Surrogate-model predictions

Within ML-predicted r²SCAN+rVV10, a hexagonal NbN(10-10)/hexagonal Sr(10-11) junction is found to have an ideal work of separation of 2.1 J m⁻².

P-62m Pd2Ge(10-10) on Fm-3m HfN(100) was studied in ML-predicted r²SCAN+rVV10, where its ideal work of separation equals 2.71 J m⁻².

Within ML-predicted r²SCAN+rVV10, the PtCoO₂(01−12)/Sb(0001) interface (remark: this method has passed no lab check, and failed one on pairs that react) is found to have an ideal work of separation of 0.87 J m⁻².

Within ML-predicted r²SCAN+rVV10, the Sn-terminated CaSnO₃(010)/Tl(0001) interface (remark: this method failed a lab check: a work of adhesion's change between two substrates) is found to have an ideal work of separation of 0.91 J m⁻².

Within ML-predicted r²SCAN+rVV10, a tetragonal Hf₃Ge₂(110)/cubic InP(110) junction (remark: this method failed a lab check: work of separation) is found to have an ideal work of separation of 2.5 J m⁻².

Within ML-predicted r²SCAN+rVV10, a tetragonal V₅Si₃(100)/perovskite Ti₃AlC(100) junction is found to have an ideal work of separation of 3.92 J m⁻².

Within ML-predicted r²SCAN+rVV10, Imm2 Cu2GeTe3(010) on P4/mmm FePt(101) is found to have an ideal work of separation of 1.56 J m⁻².

a tetragonal TiAl(101)/tetragonal TiSb₂(110) junction was studied in ML-predicted r²SCAN+rVV10, where its ideal work of separation equals 2.69 J m⁻².

Pnma ZrGe(110) on Pnma NdRhO3(100) was studied in ML-predicted r²SCAN+rVV10 (remark: this method failed a lab check: work of separation), where its ideal work of separation equals 3.49 J m⁻².

F-43m TiPtGe(100) on P4/nmm SnO(001) was studied in ML-predicted r²SCAN+rVV10, where its ideal work of separation equals 1.16 J m⁻².

Within ML-predicted r²SCAN+rVV10, Pm-3m TbMg(100) on Fm-3m VN(100) is found to have an ideal work of separation of 2.69 J m⁻².

a β-W(100)/orthorhombic Ca₃VN₃(100) junction was studied in ML-predicted r²SCAN+rVV10 (remark: this method failed a lab check: work of separation), where its ideal work of separation equals 2.26 J m⁻².

Within ML-predicted r²SCAN+rVV10, Fm-3m Ir(111) on R-3 Te4O9(0001) (remark: this method failed a lab check: work of separation) is found to have an ideal work of separation of 1.29 J m⁻².

the corundum-type Ga₂O₃(0001)/Ag(001) interface was studied in ML-predicted r²SCAN+rVV10 (remark: this method failed a lab check: a work of adhesion's change between two substrates), where its ideal work of separation equals 1.06 J m⁻².

Within ML-predicted r²SCAN+rVV10, P-3m1 BaMg2Bi2(0001) on P63mc CdSe(0001)A is found to have an ideal work of separation of 1.03 J m⁻².

P-3m1 Sc2C(01-11) on Cmcm TiSi2(010) was studied in ML-predicted r²SCAN+rVV10, where its ideal work of separation equals 2.68 J m⁻².

Within ML-predicted r²SCAN+rVV10, a hexagonal MoTe₂(0001)/rhombohedral KPrS₂(10-14) junction is found to have an ideal work of separation of 0.32 J m⁻².

Within ML-predicted r²SCAN+rVV10, P4/mmm CuAu(001) on Fm-3m AcH2(111) is found to have an ideal work of separation of 2.15 J m⁻².

a cubic ScS(100)/tetragonal Mn₂Au(001) junction was studied in ML-predicted r²SCAN+rVV10, where its ideal work of separation equals 1.65 J m⁻².

a β-Mo₂N(101)/cubic Si(100) junction was studied in ML-predicted r²SCAN+rVV10 (remark: this method failed a lab check: work of separation), where its ideal work of separation equals 4.84 J m⁻².

Within ML-predicted r²SCAN+rVV10, Fm-3m Pd(110) on Pm-3m CoAl(110) is found to have an ideal work of separation of 4.28 J m⁻².

Within ML-predicted r²SCAN+rVV10, a monoclinic ZrO₂(11-1)/orthorhombic Ge₂ON₂(110) junction is found to have an ideal work of separation of 1.53 J m⁻².

Within ML-predicted r²SCAN+rVV10, a hexagonal Mg(10-11)/α-Pt₂Si(100) junction is found to have an ideal work of separation of 2.83 J m⁻².

Within ML-predicted r²SCAN+rVV10, a cubic InAs(111)A/hexagonal SrIn₂P₂(0001) junction is found to have an ideal work of separation of 1.2 J m⁻².